Surrogate-model predictions

crystal; method; remark; W_sep [J/m2]
Pm-3m TbHg(110) on I4/mcm Ir3Si(101); surrogate r2SCAN+rVV10; -; 3.71
LiTl(100) (Pm-3m)/ZnSiO3(110) (C2/c) stack; surrogate r2SCAN+rVV10; this method failed a lab check: work of separation; 1.62
Ca3GeO(121) (Imma)/AlGaAs2(100) (P-4m2) [zincblende (110)] stack; surrogate r2SCAN+rVV10; -; 1.26
TaON(100) (P21/c)/CaF2(110) (Fm-3m) stack; surrogate r2SCAN+rVV10; -; 0.96
Fm-3m LaMg3(111) on P-1 CaGe2O5(010); surrogate r2SCAN+rVV10; this method failed a lab check: work of separation; 2.15
BaCu4S3(011) (Cmcm)/ZnSe(110) (F-43m) stack; surrogate r2SCAN+rVV10; -; 0.63
TbMg(110) (Pm-3m)/Ba3In2O6(001) (I4/mmm) stack; surrogate r2SCAN+rVV10; this method failed a lab check: work of separation; 1.98
Fm-3m PtIn2(111) on P4/nmm LaSF(101); surrogate r2SCAN+rVV10; this method failed a lab check: work of separation; 0.69
ZrSiSe(001) (P4/nmm)/Cu2GeTe3(010) (Imm2) stack; surrogate r2SCAN+rVV10; -; 0.27
VTc(100) (Pm-3m)/Ta4N5(001) (I4/m) stack; surrogate r2SCAN+rVV10; -; 5.52
VP(10-10) (P63/mmc)/Ca4P2O(001) (I4/mmm) stack; surrogate r2SCAN+rVV10; this method failed a lab check: work of separation; 0.81
YSi2(001) (I41/amd)/AgBr(100) (Fm-3m) stack; surrogate r2SCAN+rVV10; this method failed a lab check: work of separation; 1.2
Sc(0001)/Ta2O5(111) (B-type pentoxide structure) interface; surrogate r2SCAN+rVV10; this method failed a lab check: a work of adhesion's change between two substrates; 2.61
V(100) (Im-3m)/Ru(0001) (P63/mmc) stack; surrogate r2SCAN+rVV10; -; 5.21
Co2AlSi2(0001) (P-3m1)/BeTe(111)A (F-43m) stack; surrogate r2SCAN+rVV10; this method failed a lab check: work of separation; 1.16
Co(0001) (P63/mmc)/TiS2(0001) (P-3m1) stack; surrogate r2SCAN+rVV10; this method failed a lab check: work of separation; 1.69